Estimated by a model fitted to DFT

Pd3Te2(010) [Cmcm] grown on GeF2(100) [P2_12_12_1]; surrogate r2SCAN+rVV10 (remark: this method failed a lab check: work of separation); work of separation 0.58 J/m²
Fm-3m Co2MnSi(110) on Cmc21 Ag2GeS3(100); surrogate r2SCAN+rVV10 (remark: this method failed a lab check: work of separation); work of separation 1.61 J/m²
P-62m Pd2Si(10-10) on P63/mmc Tl(10-10); surrogate r2SCAN+rVV10; work of separation 1.72 J/m²
FeAl3Si2(001) [Pbcn] grown on CdSe(110) [F-43m]; surrogate r2SCAN+rVV10 (remark: this method failed a lab check: work of separation); work of separation 1.26 J/m²
Ir(111) [Fm-3m] grown on HfO2(110) [Fm-3m]; surrogate r2SCAN+rVV10 (remark: this method failed a lab check: work of separation); work of separation 1.63 J/m²
Ho(10-10) [P6_3/mmc] grown on Ir3Si4(100) [Pnma]; surrogate r2SCAN+rVV10; work of separation 4.17 J/m²
MgF2(101) [P4_2/mnm] grown on SrAl4O7(100) [C2/c]; surrogate r2SCAN+rVV10; work of separation 0.84 J/m²
P63mc MgTe(10-10) on I4/mmm Ba2ZnN2(101); surrogate r2SCAN+rVV10; work of separation 0.59 J/m²
TaN(10-11) [P-6m2] grown on Mg2SiO4(100) [Pnma]; surrogate r2SCAN+rVV10 (remark: this method failed a lab check: work of separation); work of separation 1.58 J/m²
Cmcm CrB(111) on C2/c LaNbO4(110); surrogate r2SCAN+rVV10 (remark: this method failed a lab check: work of separation); work of separation 0.87 J/m²
CoCr2O4(100) [Fd-3m] grown on BaTe3(001) [P-42_1m]; surrogate r2SCAN+rVV10; work of separation 1.34 J/m²
LaMg3(110) [Fm-3m] grown on TiRe(110) [Pm-3m]; surrogate r2SCAN+rVV10; work of separation 2.98 J/m²
P42/mnm IrO2(101) on Fm-3m Cu(100); surrogate r2SCAN+rVV10; work of separation 2.37 J/m²
CaSnO3(001) [Pnma] grown on Si(100) [Fd-3m]; surrogate r2SCAN+rVV10; work of separation 2.42 J/m²
Fm-3m NiSi2(111) on P21/c La2SiO5(010); surrogate r2SCAN+rVV10 (remark: this method failed a lab check: work of separation); work of separation 1.16 J/m²
CuBSe2(101) [I-42d] grown on AuI(001) [P4_2/ncm]; surrogate r2SCAN+rVV10; work of separation 0.28 J/m²
SrRuO3(010) [Pnma] grown on LaN(100) [Fm-3m]; surrogate r2SCAN+rVV10 (remark: this method failed a lab check: work of separation); work of separation 4.47 J/m²
GeTe(100) [Fm-3m] grown on WSe2(0001) [P6_3/mmc]; surrogate r2SCAN+rVV10; work of separation 0.34 J/m²
Ti5Si4(001) [P4_12_12] grown on Mo3Ga(110) [Pm-3n]; surrogate r2SCAN+rVV10; work of separation 4.72 J/m²
SrRuO3(010) [Pnma] grown on AgCuS(010) [Cmcm]; surrogate r2SCAN+rVV10 (remark: this method failed a lab check: work of separation); work of separation 1.39 J/m²
I4mm BaSrTi2O6(110) [perovskite (100)] on Fd-3m CoAl2O4(100); surrogate r2SCAN+rVV10; work of separation 2.31 J/m²
Y3Ge4(001) [Cmcm] grown on Ba4Sb2O(001) [I4/mmm]; surrogate r2SCAN+rVV10 (remark: this method failed a lab check: work of separation); work of separation 1.1 J/m²
Au2O3(010) [Fdd2] grown on Na3Sb(10-10) [P6_3/mmc]; surrogate r2SCAN+rVV10; work of separation 2.18 J/m²
CuAu(101) [P4/mmm] grown on BaO(100) [Fm-3m]; surrogate r2SCAN+rVV10 (remark: this method failed a lab check: work of separation); work of separation 0.76 J/m²
Pnma LaYO3(100) on Pnma SrGd2O4(001); surrogate r2SCAN+rVV10; work of separation 1.44 J/m²
MoO2(010) [P2_1/c] grown on LaPt2(111) [Fd-3m]; surrogate r2SCAN+rVV10; work of separation 3.03 J/m²
Fm-3m TiN(100) on I41md NbAs(101); surrogate r2SCAN+rVV10; work of separation 1.59 J/m²
TaAs2(10-1) [C2/m] grown on NaH(100) [Fm-3m]; surrogate r2SCAN+rVV10 (remark: this method failed a lab check: work of separation); work of separation 0.39 J/m²
CaMg2Sb2(0001) [P-3m1] grown on LaOF(100) [P4/nmm]; surrogate r2SCAN+rVV10; work of separation 1.21 J/m²
P4/mmm TaRu(101) on I4/mmm WSi2(001); surrogate r2SCAN+rVV10; work of separation 4.42 J/m²
BaS3(100) [P-42_1m] grown on BaCu2S2(100) [Pnma]; surrogate r2SCAN+rVV10; work of separation 0.92 J/m²
Co2MnSi(110) [Fm-3m] grown on GeTe(100) [Fm-3m]; surrogate r2SCAN+rVV10 (remark: this method failed a lab check: work of separation); work of separation 1.76 J/m²